Surrogate-model predictions

[surrogate HSE06] monoclinic HfO2 in P21/c, complex of lithium on the hafnium site and tantalum at a hafnium site (remark: shallow levels aren't counted): depth of the -2/-3 level below the CBM = 0.42 eV
[surrogate HSE06] HfZrO4 in Pc, nearest-neighbour configuration of substitutional Y on the Hf site and Mn at a site normally held by Zr, an ordered alloy: binding energy (positive if they attract) (Mn_Zr(-1) + Y_Hf(-1) → Mn_Zr–Y_Hf(-2)) = 0 eV